Formula & Symmetry & Case & Functional & Remark & Result \\
\hline
a-Si$_{0.8}$Hf$_{0.2}$O$_2$–Ge interface & - & - & ML-r²SCAN with hybrid band edges & a learned potential made the glass; this method failed a lab check & electron barrier from Ge into Si$_{0.8}$Hf$_{0.2}$O$_2$ 4.2 eV \\
beta-W & - & dilute-limit P incorporation & ML-r²SCAN & - & enthalpy of solution from the pure element 0.9 eV \\
Pt$_3$Sn(111) on an Al$_2$SiO$_5$(001) substrate & - & - & ML-r²SCAN+rVV10 with HSE06 band edges & - & electron barrier height 4.1 eV \\
intermetallic Ni$_7$Rh$_2$Cu$_2$ & P2$_1$2$_1$2$_1$ & - & ML-r²SCAN & - & Drude plasma frequency 4.0 eV \\
Zn$_2$PdBr$_8$ (zinc palladium bromide) & C2/m & - & ML-r²SCAN+U & - & bulk modulus B$_0$ 12 GPa \\
Pd(111) on C(110) (diamond structure) & - & - & ML-r²SCAN+rVV10 with HSE06 band edges & - & electron barrier height 4.0 eV \\
Gd$_6$Ho$_{12}$Mo$_2$WO$_{36}$ & P1 & neutral oxygen-site vacancy (VO), O-rich & ML-r²SCAN & - & E$_{form}$ 4.6 eV \\
intermetallic ScHfCoNi & Pm & - & ML-PBEsol + SOC & - & ρ(300 K) 41 uOhm cm \\
V$_4$C$_2$PS & P$\bar{6}$m2 & (10$\bar{1}$1) facet & ML-RPBE & - & H adsorption energy (RPBE) -0.4 eV \\
β-Al0.5In0.5GaO3/β-Al0.25In0.25Ga1.5O3 on β-Al1.25In0.25Ga0.5O3(−201) & - & - & an ML model of a dielectric-dependent hybrid + SOC & this method failed a lab check & electron barrier from β-Al$_{0.5}$In$_{0.5}$GaO$_3$ into β-Al$_{0.25}$In$_{0.25}$Ga$_{1.5}$O$_3$ 0.0 eV \\
monolayer PdSe$_2$ on a CoSi$_2$(111) electrode & - & - & ML-r²SCAN+rVV10 with HSE06 band edges & this method failed a lab check & electron barrier height 1.0 eV \\
junction between La$_{0.5}$Bi$_{0.5}$Al$_{0.75}$Sc$_{0.25}$O$_3$ and LaSc$_{0.75}$In$_{0.25}$O$_3$, pseudomorphic on SrTiO$_3$(001) & - & - & an ML model of a dielectric-dependent hybrid + SOC & this method failed a lab check & hole barrier from La$_{0.5}$Bi$_{0.5}$Al$_{0.75}$Sc$_{0.25}$O$_3$ into LaSc$_{0.75}$In$_{0.25}$O$_3$ 0.3 eV \\